Machine-learned estimates follow: all values approximate what the named method would give, and none is a calculation or measurement. Some random noise has been added.

ML-estimated r²SCAN+rVV10 puts the work of adhesion (energy per area to part the interface into relaxed surfaces, leaving the impurity where the energy is lower) for the Ni(001)-on-TiO2-terminated BaTiO3(001) (cubic perovskite type) interface carrying sulfur impurities at 8.8e14 cm⁻² (remark: this method failed a lab check: a work of adhesion's change between two substrates) at 0.56 J/m2.
Density functional theory with ML-estimated HSE06 hybrid DFT puts the pairing energy for neutral pair from neutral constituents (positive = bound) for Bi on Ge's site next to interstitial vanadium in diamond-cubic Ge (Fd-3m) at 0.59 eV.
Entry for interstitial manganese placed at the Zr5Ge3 (Mn5Si3 type)-on-SiGe(110) interface (remark: an idealized interface): ML-estimated r2SCAN meta-GGA segregation energy (energy change on moving the dopant from inside the semiconductor to its most stable interface site) = -1.8 eV.
Estimated E_bind (> 0 is attractive) for neutral pair from neutral constituents for the (N_i–Te_O) defect complex in m-hafnium(IV) oxide (ML-estimated HSE06 hybrid DFT): 2.5 eV.
When the (Mn_i + Au_i) complex in monoclinic ZrO2 is treated with ML-estimated HSE06 hybrid DFT, the binding energy E_b (isolated defects minus complex) for neutral pair from neutral constituents is 2.5 eV.
Using ML-estimated HSE06 hybrid DFT, we find that the binding energy (positive if they attract) (between neutral defects) for a defect pair of a Sb-for-Ge substitution and an Al-for-Si substitution in zinc blende SiGe (#216, alloy in an ordered configuration) is 1.5 eV.
For an overlayer of Na(110) on Ti-terminated Ti5Si3(10-11) (Mn5Si3 type) with 11.5 carbon atoms per square nanometre at the buried interface (remark: this method has passed no lab check, and failed one on pairs that react), the ML-estimated r²SCAN+rVV10 relaxed work of adhesion is about 1.36 J/m2.
The predicted binding energy Eb (neutral pair from neutral constituents, positive = bound) for a N–Pt defect pair (N_i–Pt_i) in alpha-GaN, using ML-estimated HSE06 hybrid DFT, is 2.79 eV.
Our ML-estimated r²SCAN+rVV10 estimate of the relaxed separation work for TiN(001)/Mo-terminated Mo3Si(110) (A15 type) with 12.9 atoms of chlorine per square nanometre between film and substrate (remark: this method has passed no lab check, and failed one on pairs that react) is 2.08 J/m2.
Within the ML-estimated r2SCAN meta-GGA approximation, the best-site segregation energy (interface minus semiconductor interior) for substitutional selenium at the interface that Si(111) forms with Y3Ge5 (remark: an idealized interface) takes the value about -1.0 eV.
